Machine-learning estimates, not calculations

When YCu5(11-21) [P6/mmm] deposited on CoPt(101) [P4/mmm] is calculated with ML-predicted r²SCAN+rVV10, the work of interfacial separation is 3.62 J/m2.

When AuZn(111) [Pm-3m] deposited on Pt2Si3(0001) [P63/mmc] is calculated with ML-predicted r²SCAN+rVV10, the work of interfacial separation is 2.33 J/m2.